# A fitted model's guesses for known or invented materials (not simulated directly)

According to ML-r²SCAN, Ni47P25Zr16Al12 amorphous alloy (remark: a learned potential made the glass) has a mass density ρm of 6.59 g/cm3.

According to ML-r2SCAN+rVV10, amorphous 64.9TeO2–21.3TiO2–6.4Y2O3–7.4HfO2 (mol%) (remark: a learned potential made the glass) has a mass density ρm of 5.44 g/cm3.

According to ML-r2SCAN+rVV10, amorphous As54Si26Ta20 oxide (remark: a learned potential made the glass) has a mass density ρm of 4.37 g/cm3.

At the ML-r²SCAN level, Zr62Ti32B6 amorphous alloy (remark: a learned potential made the glass) shows a mass density ρm of 5.90 g/cm3.

According to ML-r2SCAN+rVV10, amorphous 85.1SiO2–14.9Lu2O3 (mol%) (remark: a learned potential made the glass) has a mass density ρm of 3.91 g/cm3.

At the ML-r2SCAN+rVV10 level, amorphous Hf53Al20Sc19Ti8 oxide (remark: a learned potential made the glass) shows a mass density ρm of 7.08 g/cm3.

At the ML-r2SCAN+rVV10 level, a-Hf0.62La0.22Si0.16O0.582N0.872 (remark: a learned potential made the glass) shows a mass density ρm of 8.15 g/cm3.

At the ML-r2SCAN+rVV10 level, amorphous 84.8TiO2–8.7Nb2O5–6.5SiO2 (mol%) (remark: a learned potential made the glass) shows a mass density ρm of 3.95 g/cm3.